Learned estimates of DFT results for real and hypothetical materials (not calculations):

We ran ML-HSE06 hybrid DFT on SeIrF6 in R-3 and found that its electronic dielectric constant is 3.21.

We ran ML-r2SCAN meta-GGA on K$_2$Rb$_2$Ag$_4$TeO$_3$ in P1, no. 1 and found that its ε$_{elec}$ from r2SCAN is 4.10.

We ran ML-r2SCAN meta-GGA on Sr$_2$H$_3$Br in P-3m1, no. 164 and found that its electronic dielectric constant is 3.88.

When BaLi$_2$TiSe$_2$S$_2$ in P2$_1$/c, no. 14 is calculated with ML-HSE06 hybrid DFT, the electronic dielectric constant is 4.64.

We ran ML-r²SCANh on the magnesium scandium gallium oxide Mg$_4$ScGa$_7$O$_{16}$ in I-4, no. 82 and found that its electronic dielectric constant is 3.31.

We ran ML-HSE06 hybrid DFT on NaLi6GdW2O14 in P-1 and found that its electronic dielectric constant is 3.18.

When KAu$_3$GeS$_4$ in Pbca, no. 61 is calculated with ML-HSE06 hybrid DFT, the electronic dielectric constant is 5.44.

When Ga$_2$GeTe in I-42d, no. 122 is calculated with ML-r²SCAN and r²SCAN+rVV10, the electronic dielectric constant is 13.7.